Values estimated by a neural network for known or invented materials (not calculations)

We ran ML-r2SCAN on amorphous Fe55Al27Si18 oxide (remark: a learned potential made the glass) and found that its energy of formation is -2.65 eV/atom.